A fitted model's guesses

La2Hf2O7(110) [Fd-3m]/PbBr2(101) [Pnma], lattice match 2 | ML-r2SCAN+rVV10 with HSE06 band edges | valence band discontinuity ΔEv (positive if higher in La2Hf2O7): -0.17 eV
P21/c La2Si2O7(001) on Cmcm Ta3N5(001), fit 2 | ML-r2SCAN+rVV10 with HSE06 band edges | valence band discontinuity ΔEv (positive if higher in La2Si2O7): -2.19 eV
I41/a CaZnF4(001) on Fm-3m PbSe(110) | ML-r2SCAN+rVV10 with HSE06 band edges | valence band discontinuity ΔEv (positive if higher in CaZnF4): -5.52 eV
In2Si2O7(110) [C2/m]/KHgF3(100) [Pm-3m] | ML-r2SCAN+rVV10 with HSE06 band edges | valence band discontinuity ΔEv (positive if higher in In2Si2O7): -0.76 eV
P63/mmc MoSe2(0001) on Pbam Bi2Al4O9(010), fit 3 | ML-r2SCAN+rVV10 with HSE06 band edges | valence band discontinuity ΔEv (positive if higher in MoSe2): 1.20 eV
Bi2MoO6(110) [Pca21]/WS2(0001) [P63/mmc] | ML-r2SCAN+rVV10 with HSE06 band edges | valence band discontinuity ΔEv (positive if higher in Bi2MoO6): -1.42 eV
Fm-3m CaO(100) on Fm-3m ZrO2(110) | ML-r2SCAN+rVV10 with HSE06 band edges | valence band discontinuity ΔEv (positive if higher in CaO): -0.01 eV
Pnma SrCaSn(100) on Fm-3m Xe(100) | ML-r2SCAN+rVV10 with HSE06 band edges | valence band discontinuity ΔEv (positive if higher in SrCaSn): 5.86 eV
P41212 MgAs4(101) on I4mm BaSrTi2O6(100) [perovskite (110)] | ML-r2SCAN+rVV10 with HSE06 band edges | valence band discontinuity ΔEv (positive if higher in MgAs4): 2.71 eV
SrTe(100) [Fm-3m]/ZnSiAs2(100) [I-42d] | ML-r2SCAN+rVV10 with HSE06 band edges | valence band discontinuity ΔEv (positive if higher in SrTe): -0.26 eV
P-3m1 MgCl2(0001) on Cmcm YBO3(100) | ML-r2SCAN+rVV10 with HSE06 band edges | valence band discontinuity ΔEv (positive if higher in MgCl2): -2.13 eV
P63/mmc LiO(10-12) on I4/mmm Ba2ZnN2(101) | ML-r2SCAN+rVV10 with HSE06 band edges | valence band discontinuity ΔEv (positive if higher in LiO): -2.16 eV
MgTe(11-20) [P63mc]/GaAs(111)A [F-43m], lattice match 2 | ML-r2SCAN+rVV10 with HSE06 band edges | valence band discontinuity ΔEv (positive if higher in MgTe): -0.92 eV
F-43m BP(110) on Pnma K2SO4(001), fit 2 | ML-r2SCAN+rVV10 with HSE06 band edges | valence band discontinuity ΔEv (positive if higher in BP): 1.60 eV
Sr2TiO4(001) [I4/mmm]/RbHoS2(0001) [R-3m] | ML-r2SCAN+rVV10 with HSE06 band edges (remark: 4f levels left out) | valence band discontinuity ΔEv (positive if higher in Sr2TiO4): -2.44 eV
GaPO4(0001) [P3121]/Ba2ZrO4(001) [I4/mmm] | ML-r2SCAN+rVV10 with HSE06 band edges | valence band discontinuity ΔEv (positive if higher in GaPO4): -1.59 eV
HfZrO4(001) [P-1] [baddeleyite (001)]/GaAs(111)B [F-43m] | ML-r2SCAN+rVV10 with HSE06 band edges | valence band discontinuity ΔEv (positive if higher in HfZrO4): -3.60 eV
CaGeN2(110) [I-42d]/SrO2(001) [I4/mmm] | ML-r2SCAN+rVV10 with HSE06 band edges | valence band discontinuity ΔEv (positive if higher in CaGeN2): 1.51 eV
Fm-3m KCl(100) on Pnma LaScO3(001), fit 2 | ML-r2SCAN+rVV10 with HSE06 band edges | valence band discontinuity ΔEv (positive if higher in KCl): -1.67 eV
AgAlO2(10-10) [P63/mmc]/InP(111)A [F-43m], lattice match 2 | ML-r2SCAN+rVV10 with HSE06 band edges | valence band discontinuity ΔEv (positive if higher in AgAlO2): -1.70 eV
CuAlO2(01-12) [R-3m]/SrTiO3(110) [Pm-3m] | ML-r2SCAN+rVV10 with HSE06 band edges | valence band discontinuity ΔEv (positive if higher in CuAlO2): 2.02 eV
ZrCl2(0001) [R3m]/MgS(100) [Fm-3m] | ML-r2SCAN+rVV10 with HSE06 band edges | valence band discontinuity ΔEv (positive if higher in ZrCl2): 1.64 eV
SnO2(110) [P42/mnm]/Ge2As2Te5(0001) [P-3m1] | ML-r2SCAN+rVV10 with HSE06 band edges | valence band discontinuity ΔEv (positive if higher in SnO2): -3.19 eV
Fd-3m Ge(111) on Fm-3m SrO(100) | ML-r2SCAN+rVV10 with HSE06 band edges | valence band discontinuity ΔEv (positive if higher in Ge): 2.91 eV